an ML model of a learned potential predicts that Ga10Ge22Si15Te53 glass has a ρ of 4.84 g/cm^3.